Properties predicted by machine learning for known or invented materials (not first-principles results):

YCuIn (space group Pnma) by ML-r2SCAN meta-GGA -> reflectance at a wavelength of 633 nm 54.5 %
Pd4Se (space group Fdd2) by ML-r2SCAN meta-GGA -> reflectance at a wavelength of 633 nm 57.9 %
Ba2CuZn (space group Amm2) by ML-r2SCAN meta-GGA -> reflectance at a wavelength of 633 nm 63.2 %
Cs2UTe4 (space group I4/mmm) by ML-r²SCAN+rVV10 -> reflectance at a wavelength of 633 nm 25.4 %